Neither calculated nor measured, every value below is a machine-learned model's estimate of what the named method would find. Some random noise has been added.

This section concerns a N dopant on a F site adjacent to a Mg dopant on a Ca site in CaF$_2$ (Fm$\bar{3}$m, #225), whose binding energy (neutral pair from neutral constituents, energy released on pairing) in estimated HSE is about 0.75 eV.
Density functional theory with estimated r²SCAN puts the interfacial work of separation for molybdenum(110) bonded to dinickel silicide (100) with an amount of S equivalent to 1/4 ML in between (remark: not checked against measurements) at about 1.4 J/m2.
The estimated r2SCAN+rVV10 film-substrate work of separation (including relaxation, with the impurity remaining on the surface where it is more stable) for platinum(111) on strontium fluoride (110) with 0.36 ML of F trapped beneath the film (remark: this method failed a lab check: a work of adhesion's change between two substrates) is 0.8 J/m2.
For the niobium carbide (rock salt)/silicon(001) interface with a single Na interstitial (remark: an idealized interface), estimated r²SCAN gives the minimum segregation energy (interface minus semiconductor interior, at the most favourable site) as about -0.7 eV.
Note on rhodium(111) on magnesium oxide (110) with Al at a coverage of 0.15 ML between them (remark: not checked against measurements): separation energy per unit area (after relaxation, impurity kept on the side that minimizes the energy) with estimated r²SCAN is 2.4 J/m2.
Estimated HSE predicts the binding energy (positive if they attract) (between neutral defects) for ruthenium substituting for silicon complexed with strontium substituting for silicon in zinc-blende SiGe (F$\bar{4}$3m, ordered alloy) to be 0.94 eV.
Estimated HSE binding energy of the complex (positive = bound) for neutral defects for a complex of a substitutional Y impurity at the Ge site and a substitutional F impurity at the Ge site (Y_{Ge}–F_{Ge}) in zinc-blende Si0.5Ge0.5 (ordered alloy): 3.4 eV.
Modelling a single Al interstitial at the interface of FeCo₂Si on silicon(110) (remark: an idealized interface) with estimated r²SCAN, one finds that the interfacial dopant segregation energy is -3.7 eV.
We report the estimated r²SCAN segregation energy (energy change on moving the dopant from inside the semiconductor to its most stable interface site) for a single Bi atom replacing Ge at the junction of gold and germanium(111) (remark: an idealized interface) as -1.61 eV.
For the Zn_Si substitutional defect where Ni₃Ge meets SiGe(001) (remark: an idealized interface), estimated r²SCAN gives the segregation energy per dopant atom as -1.1 eV.
We consider a defect pair of a substitutional gallium atom and a substitutional tin atom in diamond cubic silicon, for which the estimated HSE association energy for neutral pair from neutral constituents (energy cost of separating the pair) is 0.47 eV.
